Learned estimates of DFT results for materials that may not exist (not calculations):

At the ML-DFT (r2SCAN) level, Ag4Al3Sn2 (C2/m, monoclinic) shows a cohesive energy of 3.10 eV atom⁻¹.
At the ML-DFT (r2SCAN) level, Ru6NiIn2 (P-62m, hexagonal) shows a cohesive energy of 5.03 eV atom⁻¹.
According to ML-r2SCAN+rVV10, Na2TlIn2Cl7 (Pm, monoclinic) has a cohesive energy of 3.13 eV atom⁻¹.
At the ML-DFT (r2SCAN) level, YbSb3O6 (P-4) shows a cohesive energy of 4.59 eV atom⁻¹.
According to ML-DFT (r2SCAN), As2Si5 (P-3m1, trigonal) has a cohesive energy of 4.18 eV atom⁻¹.
At the ML-DFT (r2SCAN) level, MgY2Hf3Hg3 (I4/mmm, tetragonal) shows a cohesive energy of 3.61 eV atom⁻¹.
According to ML-DFT (r2SCAN), V8In2Au2C3N (R-3m, rhombohedral) has a cohesive energy of 5.33 eV atom⁻¹.
At the ML-DFT (r2SCAN) level, MoCo3 (P6_3/mmc, hexagonal) shows a cohesive energy of 4.84 eV atom⁻¹.
At the ML-r2SCAN+rVV10 level, CuGe3SbS5 (Cm, monoclinic) shows a cohesive energy of 3.70 eV atom⁻¹.
According to ML-DFT (r2SCAN), GdYSe3 (Pnma, orthorhombic) has a cohesive energy of 5.32 eV atom⁻¹.
According to ML-r2SCAN+rVV10, Ga8Si56Pd (R-3m, rhombohedral) has a cohesive energy of 4.57 eV atom⁻¹.
According to ML-DFT (r2SCAN), CsNaThF6 (P-3, trigonal) has a cohesive energy of 5.29 eV atom⁻¹.
At the ML-DFT (r2SCAN) level, Ta18Ti2VFeMo6 (Cmcm, orthorhombic) shows a cohesive energy of 7.12 eV atom⁻¹.
According to ML-r2SCAN+rVV10, Ca6PbZr(BO3)6 (R-3, rhombohedral) has a cohesive energy of 6.51 eV atom⁻¹.
At the ML-DFT (r2SCAN) level, Ba3Y4C (I4/mcm, tetragonal) shows a cohesive energy of 3.79 eV atom⁻¹.
According to ML-DFT (r2SCAN), Li6PuUBe4S12 (C2/m, monoclinic) has a cohesive energy of 4.25 eV atom⁻¹.
At the ML-DFT (r2SCAN) level, Pd6Ge2Sb (P-62m, hexagonal) shows a cohesive energy of 4.35 eV atom⁻¹.
At the ML-DFT (r2SCAN) level, Sr2Y2S5 (Pbam) shows a cohesive energy of 5.34 eV atom⁻¹.
At the ML-DFT (r2SCAN) level, Ga2B3PH16 (P-1, triclinic) shows a cohesive energy of 3.06 eV atom⁻¹.
At the ML-DFT (r2SCAN) level, Sc2LaN3 (Pmn2_1, orthorhombic) shows a cohesive energy of 6.26 eV atom⁻¹.
According to ML-DFT (r2SCAN), Co5AuIr6 (P4/nmm, tetragonal) has a cohesive energy of 5.73 eV atom⁻¹.
At the ML-DFT (r2SCAN) level, Ba5In4Te4S7 (P-1, triclinic) shows a cohesive energy of 4.01 eV atom⁻¹.
At the ML-DFT (r2SCAN) level, Ca6AgRh2 (P4_2/mnm, tetragonal) shows a cohesive energy of 3.18 eV atom⁻¹.
According to ML-r2SCAN+rVV10, SrPb5Br12 (Cc, monoclinic) has a cohesive energy of 3.14 eV atom⁻¹.